Estimates, from a fitted model

The ML-estimated work function of Mo0.051Ti0.969S2 [P-3m1, no. 164] (room temperature) is 5.88 electronvolts.